Q: What does ML-r²SCAN+rVV10 give for InSnZnOx glass (In:Sn:Zn = 42:37:21) (remark: a learned potential made the glass)?
A: The per-atom formation energy is -1.73 eV per atom.

Q: What does ML-r²SCAN+rVV10 give for amorphous Y79N21 oxynitride with 27% N (remark: a learned potential made the glass)?
A: The per-atom formation energy is -2.97 eV per atom.

Task: estimate the ML-r²SCAN+rVV10 result for amorphous P38Co36Si15Li11 oxide (remark: a learned potential made the glass).
Answer: per-atom formation energy -2.36 eV per atom

Task: estimate the ML-r²SCAN+rVV10 result for Hf₀.₄₈La₀.₃Si₀.₂₂O₁.₈₅ glass (remark: a learned potential made the glass).
Answer: per-atom formation energy -3.60 eV per atom